Compound	Functional	Remark	Ec − EF at the interface [eV]
NbPtSi on Si(111)	ML-r2SCAN with HSE06 band edges	this method failed a lab check	0.58
AlGaSb2 (001)–V3Ir interface	ML-r2SCAN with HSE06 band edges	this method failed a lab check	0.61
GaN (10-10)–LaPt5 interface	ML-r2SCAN with HSE06 band edges	this method failed a lab check	1.53
InAs (001)–Rh2Ge interface	ML-r2SCAN with HSE06 band edges	this method failed a lab check	-0.30
ErAu2 on diamond(111)	ML-r2SCAN with HSE06 band edges	this method failed a lab check; 4f levels left out	4.12
diamond (001)–Hf2Ga interface	ML-r2SCAN with HSE06 band edges	this method failed a lab check	3.93
InAs (001)–TaNi2Ga interface	ML-r2SCAN with HSE06 band edges	this method failed a lab check	-0.41
Si (001)–ScRh3 interface, with As segregated at the interface	ML-r2SCAN with HSE06 band edges	this method failed a lab check	0.45